## amorphous Al₀.₅Ti₀.₅O₁.₀₇N₀.₄₆ on a Si substrate
ML-r2SCAN with hybrid band edges results
remark: a learned potential made the glass; this method failed a lab check
electron barrier: 0.2 eV

## CuScS₂ (space group P3m1), scandium-site vacancy, under the most favorable growth conditions for the defect
ML-r2SCAN with HSE06 band edges results
remark: further charges may be stable
formation energy with Fermi level in mid gap: 0.7 eV

## lead (Pb) (space group P6₃/mmc), (10-11) face
ML-r2SCAN+rVV10 results
work function: 3.9 eV

## GaAsO₃(20-1) surface (space group P2₁/m), from the bulk band edges
ML-HSE06 results
ionization potential: 7.1 eV

## Sr3Au2Ga2 (space group Immm), (112) surface
ML-r2SCAN results
surface energy: 0.6 J/m²

## HgCd2ZnSe4 (space group Pmn21)
ML-r2SCAN+rVV10 results
hole mass: 0.8 m_e

## In₄Sn₃O₁₂ (space group P1), antimony-for-tin substitution
ML-r2SCAN with HSE06 band edges results
remark: further charges may be stable
transition level above valence band (0/-1): 3.2 eV

## copper niobate (CuNb₂O₆) (space group P-1)
ML-r2SCAN+U results
remark: without LO-TO splitting
top optical phonon: 881 cm⁻¹

## Ca2PdAu3 (space group P4mm)
ML-LDA results
estimated band gap: 0.0 eV

## melt-quenched amorphous Se-Te (39 at.% Te, balance Se)
ML-r2SCAN with HSE06's shift results
remark: a learned potential made the glass; this method failed a lab check
estimated Tauc gap: 0.8 eV

## a-Si0.78Ca0.11Ta0.11O1.46N0.32
ML-r2SCAN+rVV10 results
remark: a learned potential made the glass
formation energy: -2.6 eV/atom

## Re₂Ni₂Bi₃SbMo₂O₂₂ (space group P-1)
ML-r2SCAN+U results
energy of formation: -1.7 eV per atom

## wurtzite-stannite Li₂CdGeS₄(010) surface
ML-RPBE results
adsorption energy of CH3 by RPBE: 1.8 eV

## a-Co-B-Fe-Ta (18 at.% B, 10 at.% Fe and 6 at.% Ta, balance Co)
ML-r2SCAN results
remark: a learned potential made the glass
formation energy: 0.0 eV/atom

## Ga3Al on amorphous HfO2
ML-r2SCAN results
remark: a learned potential made the glass
unrelaxed work of separation: 1.5 J/m²

## ScMgHf₂N(001) surface (space group P4/mmm)
ML-r2SCAN results
surface energy: 1.6 J/m²